a LiMg6NiO8(102) slab (I4/mmm, No. 139) (from the bulk band edges) was studied in ML-r2SCAN+U, where its ionisation energy equals 4.86 eV. The (10-1) face of barium trisulfide (BaS3) (P21/m, No. 11) (from the bulk band edges) was studied in ML-r2SCAN+rVV10, where its ionisation energy equals 4.66 eV. an YHfSbO6(110) slab (P42nm, No. 102) (from the bulk band edges) was studied in ML-DFT-r2SCAN, where its ionisation energy equals 7.55 eV. Within ML-r2SCAN+rVV10, a Ba2VSe4(001) slab (P21/m, No. 11) (from the bulk band edges) is found to have an ionisation energy of 3.17 eV. Within ML-r2SCAN+rVV10, the (010) surface of Ba2YInTe5 (Cmc21) (from the bulk band edges) is found to have an ionisation energy of 5.63 eV. a K2AgCl3(101) slab (Pnma, No. 62) (from the bulk band edges) was studied in ML-r2SCAN+rVV10, where its ionisation energy equals 5.51 eV. The (001) surface of SrPtAs2O5 (Pnma) (from the bulk band edges) was studied in ML-r2SCAN+rVV10, where its ionisation energy equals 5.43 eV. Within ML-DFT-HSE06, a LiNaPrNbO5(100) slab (P4/nmm, No. 129) (from the bulk band edges) (remark: 4f levels left out) is found to have an ionisation energy of 5.66 eV. Within ML-DFT-r2SCAN, a LaMg2GaO5(111) slab (P1, No. 1) (from the bulk band edges) is found to have an ionisation energy of 5.60 eV. a Cd2BeO3(010) slab (Imm2, No. 44) (from the bulk band edges) was studied in ML-DFT-r2SCAN, where its ionisation energy equals 5.72 eV. a SrMg2NiF8(010) slab (Cmmm, No. 65) (from the bulk band edges) was studied in ML-DFT-HSE06, where its ionisation energy equals 8.59 eV. Within ML-DFT-HSE06, an YZnAsO(001) slab (P4/nmm, No. 129) (from the bulk band edges) is found to have an ionisation energy of 4.95 eV. Within ML-r2SCAN+U, a SiFeO4(010) slab (C2/m, No. 12) (from the bulk band edges) is found to have an ionisation energy of 7.79 eV. a Zn4HgPd3O8(120) slab (C2, No. 5) (from the bulk band edges) was studied in ML-r2SCAN+rVV10, where its ionisation energy equals 5.36 eV. Within ML-DFT-r2SCAN, a CaMgSi2P4(100) slab (I-4, No. 82) (from the bulk band edges) is found to have an ionisation energy of 5.40 eV. Within ML-DFT-r2SCAN, the (110) face of cadmium orthosilicate (Cd2SiO4) (I-42d, No. 122) (from the bulk band edges) is found to have an ionisation energy of 7.70 eV. a Li2Ca8O9(10-11) slab (P-3m1, No. 164) (from the bulk band edges) was studied in ML-DFT-HSE06, where its ionisation energy equals 4.84 eV. Within ML-DFT-r2SCAN, a Bi2SnO5(010) slab (Cmc21, No. 36) (from the bulk band edges) is found to have an ionisation energy of 6.41 eV. Within ML-r2SCAN+U, a NaBO3(10-1) slab (C2/c, No. 15) (from the bulk band edges) is found to have an ionisation energy of 6.52 eV. Within ML-DFT-HSE06, the (100) face of copper hydroxyfluoride (Cu(OH)F) (P21/c, No. 14) (from the bulk band edges) is found to have an ionisation energy of 7.36 eV. Within ML-DFT-HSE06, the (101) surface of Ta2O5(CO2) (P21/c) (from the bulk band edges) is found to have an ionisation energy of 9.92 eV. a La6IrO12(11-20) slab (R-3, No. 148) (from the bulk band edges) was studied in ML-DFT-r2SCAN, where its ionisation energy equals 3.64 eV. Within ML-DFT-HSE06, a Ba2ZnPN(110) slab (P21/m, No. 11) (from the bulk band edges) is found to have an ionisation energy of 3.04 eV. a Ti(PO4)F(10-1) slab (C2/c, No. 15) (from the bulk band edges) was studied in ML-DFT-HSE06, where its ionisation energy equals 10.41 eV. The (110) face of bismuth oxytelluride (Bi2O2Te) (C2/c, No. 15) (from the bulk band edges) was studied in ML-DFT-HSE06, where its ionisation energy equals 4.74 eV. a BaCoMnF7(12-1) slab (P21/c, No. 14) (from the bulk band edges) was studied in ML-DFT-HSE06, where its ionisation energy equals 7.56 eV. Within ML-DFT-HSE06, a RuMo2Cl4(100) slab (P-1, No. 2) (from the bulk band edges) is found to have an ionisation energy of 6.21 eV. The (100) surface of Y2O3 (Cmc21) (from the bulk band edges) was studied in ML-DFT-HSE06, where its ionisation energy equals 5.75 eV. a Zn4Cu6Si5Hg5Se5S15(10-1) slab (P21, No. 4) (from the bulk band edges) was studied in ML-DFT-HSE06, where its ionisation energy equals 5.93 eV. a CsKSb(010) slab (Pca21, No. 29) (from the bulk band edges) was studied in ML-r2SCAN+rVV10, where its ionisation energy equals 1.85 eV. Within ML-r2SCAN+rVV10, a ZnMg4Se5(11-20) slab (R3m, No. 160) (from the bulk band edges) is found to have an ionisation energy of 6.27 eV. Within ML-DFT-HSE06, the (001) surface of DyMoO4Br (C2/m) (from the bulk band edges) (remark: 4f levels left out) is found to have an ionisation energy of 8.17 eV.